formula & space group & method & result \\
\hline
monoclinic Ba-Fe-Bi compound Ba$_{3}$Fe$_{2}$Bi$_{4}$ & C2/m & ML-r²SCAN+rVV10 & reflectance (650 nm) 41.8 % \\
trigonal Li$_{2}$Dy$_{6}$O$_{11}$ (lithium dysprosium oxide) & P3m1 & ML-r2SCAN & strongest infrared line 268 cm-1 \\
tetragonal Pt$_{8}$Si (platinum silicide) & I4/mmm & ML-r2SCAN & estimated band gap with spin-orbit coupling 0.00 eV \\
trigonal CsZnF$_{3}$ (cesium zinc trifluoride) & P$\bar{3}$1m & ML-r²SCAN+U and HSE06 & strongest infrared line 254 cm-1 \\
orthorhombic W-Co-Ru compound WCoRu & Ima2 & ML-r2SCAN & elastic constant (C33) 506 GPa \\
NaCaTeHO4 & P21 & ML-r2SCAN & electron Frohlich coupling 4.3 \\
Cu$_{2}$GeS$_{3}$(010) [Cc]/GdAlO$_{3}$(110) [Pnma] junction, fit 3 & - & ML-r²SCAN+rVV10 & shortest distance across 1.84 Å \\
monoclinic SrCa$_{9}$Mg$_{4}$Ru$_{4}$S$_{10}$O$_{12}$ & P2$_{1}$/c & ML-r2SCAN & lead of parallel spins over the best other order -3 meV per magnetic atom \\